Estimated by a model fitted to DFT

- Sc2O3 (space group Ia-3), Re(i)^+2, bixbyite: ML-r2SCAN migration barrier 2.16 eV
- HfSiO4 (space group I41/amd), vacancy-mediated Se diffusion, zircon-type, on O's site, paired with a vacancy of O, charge 0: estimated r2SCAN migration barrier 4.24 eV